Formula & Functional & Remark & Result \\
\hline
film of GeTe (110) [Fm$\bar{3}$m] on InGa$_{3}$N$_{4}$ (010) [Cm] [wurtzite (11-20)] & ML-r2SCAN+rVV10 & this method failed a lab check & W$_{sep}$ 1.10 J m⁻² \\
crystalline V$_{3}$TaN$_{4}$/a-ZrO$_{2}$ gate stack, with 2 interfacial O atoms per nm² & ML-r2SCAN meta-GGA & a learned potential made the glass; this method failed a lab check & effective gate work function φ$_{m}$,eff 4.22 eV \\